## 1L-phosphorene on a Zr (0001) electrode
ML-r2SCAN+rVV10 with HSE06 band edges results
remark: this method failed a lab check
Schottky barrier to the conduction band: 0.80 eV